| crystal | space group | theory | largest local spin moment inside an integration sphere [μB] |
|---|---|---|---|
| Pu7Cu4Ni6S20 | P-31m | ML-r2SCAN+rVV10 | 4.52 |
| LiVGe2O6 | C2/c | ML-r2SCAN+U | 1.51 |
| Co13Ga3 | Amm2 | ML-DFT-r2SCAN | 2.02 |
| Y3Cu2Al | P4/mmm | ML-DFT-r2SCAN | 0.16 |
| Mn3ZnGe2 | Ibam | ML-DFT-r2SCAN | 3.77 |
| ScNi2 | P6/mmm | ML-DFT-r2SCAN | 0.35 |
| UPd2P2 | P-3m1 | ML-DFT-r2SCAN | 2.03 |
| Sc2V3Si4 | P41212 | ML-DFT-r2SCAN | 0.58 |
| Sc18Ta4Ga4CoN20 | C2/m | ML-DFT-r2SCAN | 1.52 |
| MnBAsO | R3m | ML-DFT-r2SCAN | 3.87 |
| CdZr4V2O12 | P1 | ML-r2SCAN+U | 1.56 |
| Cu2Cr3NbO8 | P-4m2 | ML-DFT-r2SCAN | 2.40 |
| Ba3SrLa2Cu6O13 | Cm | ML-r2SCAN+U | 0.56 |
| Rb14Mo7WO31 | F-43m | ML-r2SCAN+U | 0.80 |
| CoNb2Te6 | P-1 | ML-r2SCAN+rVV10 | 1.18 |
| HfZr2OIr2Al3 | Amm2 | ML-DFT-r2SCAN | 0.18 |
| NbVIrPt | Pmmm | ML-DFT-r2SCAN | 1.26 |
| Mn7Fe7P8 | P-6m2 | ML-DFT-r2SCAN | 3.25 |
| Co4SiO4(TeO3)Cl2 | P21/m | ML-r2SCAN+U+rVV10 | 2.59 |
| Al2V8NiIrPt3 | P1 | ML-DFT-r2SCAN | 1.10 |
| K2Cu3Si5O14 | P-1 | ML-r2SCAN+U | 0.73 |
| Nb6ReFe | I4/mmm | ML-DFT-r2SCAN | 2.24 |
| Nb5Ni4 | C2/m | ML-DFT-r2SCAN | 0.36 |
| URu4Mn | F-43m | ML-DFT-r2SCAN | 3.96 |
| TlAuUS3 | Cmcm | ML-DFT-r2SCAN | 1.88 |
| Hf3LaMn2 | P4/mmm | ML-DFT-r2SCAN | 3.08 |
| Ag2CuAlO4 | P2/m | ML-DFT-r2SCAN | 0.95 |
| Re3TcC2 | Pmn21 | ML-DFT-r2SCAN | 0.46 |
| Ta6Nb9Cr3Ru2 | R-3m | ML-DFT-r2SCAN | 1.18 |
| AgIrO6 | I-4m2 | ML-DFT-r2SCAN | 0.33 |
| Co2As2O7 | P21/c | ML-r2SCAN+U | 2.59 |
| BaCaCuO3 | Imm2 | ML-r2SCAN+U | 0.54 |